| crystal | space group | method | predicted bandgap energy [eV] |
|---|---|---|---|
| C13H11CuN3O2S | P-1, #2 | ML-r2SCAN+rVV10 | 1.44 |
| Rh2Y7Se2 | Imm2, #44 | ML-DFT-r2SCAN | 0.00 |
| Ag3Gd2KTe5 | Cmcm, #63 | ML-r2SCAN+rVV10 | 1.18 |
| Sr3RaCs4Sb4O12 | P1, #1 | ML-DFT-r2SCAN | 3.24 |
| Bi2Sn3Cd3Y5As3 | P63mc, #186 | ML-r2SCAN+rVV10 | 0.00 |
| KRbSr2Cr2F12 | C2/m | ML-r2SCAN+U | 4.07 |
| Li3Na3TeSeF2 | P21, #4 | ML-DFT-r2SCAN | 3.37 |
| Sn6Ti6Hf | P6/mmm, #191 | ML-DFT-r2SCAN | 0.00 |
| Ga5Ge2Bi | P1 | ML-r2SCAN+rVV10 | 0.00 |
| MnFr4Br6 | I4/mmm, #139 | ML-r2SCAN+U+rVV10 | 3.80 |
| SnCd2TeS3 | P1, #1 | ML-r2SCAN+rVV10 | 1.34 |
| HfI2H2 | P-43m, #215 | ML-r2SCAN+rVV10 | 2.12 |